compound	space group	case	method	remark	result
trigonal TiCoIrGa (31-40) surface	P-3	-	ML-r²SCAN	-	E_surf 2.26 J/m^2
amorphous Bi48Sb19Te33	-	-	ML-r2SCAN+rVV10	a learned potential made the glass	modulus of elasticity 26.4 GPa
NiGe on a GaAs(001) substrate	-	-	ML-r²SCAN	-	energy per unit interface area 1.19 J/m^2
triclinic K2VCr2P4Se16	P1	-	ML-r2SCAN and r2SCAN+rVV10	-	electronic dielectric constant 7.38
a-Ge51S35Te14	-	-	ML-r2SCAN+rVV10	a learned potential made the glass	formation energy E_f -0.09 eV atom⁻¹
a-Si0.49Mg0.34Ti0.17OxNy (N/(N+O) = 0.28)	-	-	an ML model of a learned potential	-	density 2.93 g/cc
orthorhombic PrRh2B2 (111) surface	Fddd	-	ML-RPBE	-	DFT-RPBE adsorption energy E_ads of N -0.85 eV
tetragonal Ta2Nb5Pt	I4/mmm	-	ML-r2SCAN, quasi-harmonic to first order	-	r2SCAN-calculated average linear thermal expansivity at T = 300 K 6.3 10⁻⁶/K
orthorhombic Sc7Ni2TeS	Imm2	-	ML-r²SCAN	-	plasma frequency ωp 1.74 eV
Li2U3TaV3O20	P-1	-	ML-r²SCAN	-	mh 8.5 m0
trigonal CoAsO4	P3_121	arsenic interstitial, Δμ at the growth limit of lowest defect ΔHf	ML-r2SCAN with HSE06 band edges	further charges may be stable	formation energy with the Fermi level at midgap 3.02 eV
a-In2O3-SiO2-Bi2O3 (38.7 mol% SiO2 and 8.1 mol% Bi2O3, balance In2O3)	-	-	ML-r2SCAN+rVV10	a learned potential made the glass	modulus of elasticity 88 GPa